Neural-network predictions for possibly hypothetical materials (not simulated directly):

Crystal & Symmetry & System & Functional & Remark & Result \\
\hline
Al$_3$AuRbCs$_3$S$_8$ & P$\bar{1}$, no. 2 & - & ML-HSE06 & - & estimated band-gap energy 2.20 eV \\
monolayer PbI$_2$/Pd(110) interface & - & - & ML-r2SCAN+rVV10 with HSE06 band edges & this method failed a lab check & electron injection barrier 0.88 eV \\
(001)-oriented AuAg$_3$SiO$_4$ surface & P$\bar{1}$, no. 2 & - & ML-r2SCAN & - & γ$_{surf}$ 0.58 J/m^2 \\
amorphous Zr$_{0.43}$Si$_{0.28}$Hf$_{0.21}$La$_{0.08}$O$_{1.96}$ & - & - & ML-r2SCAN with HSE06's shift & a learned potential made the glass; this method failed a lab check & estimated Tauc gap energy E$_T$ 5.46 eV \\
Ni$_2$Pt$_7$Ca$_3$ & R$\bar{3}$m, no. 166 & - & ML-r2SCAN & - & Drude plasma frequency 3.18 eV \\
Ti$_3$Se$_4$Br$_2$ & C2/m, no. 12 & - & ML-r2SCAN & - & shear modulus of elasticity 20.0 GPa \\
C & P6$_3$/mmc, no. 194 & Hf in dilute solid solution & ML-r2SCAN+rVV10 & - & enthalpy of solution from the pure element 5.04 eV \\
Sn$_2$Zr$_4$Sr$_3$ & Cmc2$_1$, no. 36 & - & ML-r2SCAN & - & ΔH$_f$ -0.30 eV atom⁻¹ \\
ZrTaRh6 & Amm2 & (102) surface & ML-PBEsol & - & γ$_{surf}$ 2.69 J/m^2 \\
Fe$_9$V$_2$Hf & R$\bar{3}$m, no. 166 & - & ML-r2SCAN & - & Drude plasma frequency 2.99 eV \\
Zn$_2$Ti$_3$Y$_2$La & I4/mmm, no. 139 & - & ML-r2SCAN & - & ΔH$_f$ -0.08 eV atom⁻¹ \\
Sn & I41/amd & dilute W solute & ML-r2SCAN & - & enthalpy of solution from the pure element 3.08 eV \\
Pa$_2$K$_2$S$_5$ & Cmce, no. 64 & - & ML-HSE06 & - & estimated band-gap energy 0.60 eV \\
amorphous Y$_{0.78}$Ta$_{0.17}$W$_{0.05}$O$_{1.75}$ & - & - & ML-r2SCAN+rVV10 & a learned potential made the glass & Young's modulus (Y) 109 GPa \\
Mo$_3$Ni$_2$Sr$_4$As$_2$N$_4$ & R3m, no. 160 & Ni$_\text{i}$ migration, path: the easiest & ML-r2SCAN on a learned potential's paths & - & barrier height for migration 0.76 eV \\
β-Al1.5In0.25Ga0.25O3/β-AlIn0.25Ga0.75O3 on β-Al0.75Ga1.25O3(010) & - & - & an ML model of a dielectric-dependent hybrid + spin-orbit coupling & this method failed a lab check & CBO (β-AlIn$_{0.25}$Ga$_{0.75}$O$_3$ relative to β-Al$_{1.5}$In$_{0.25}$Ga$_{0.25}$O$_3$) -0.37 eV \\